ML estimates for possibly hypothetical materials (not first-principles results)

When LaOs2 on top of GaAs(100) is calculated with ML-r2SCAN, the interface energy is -1.25 J/m².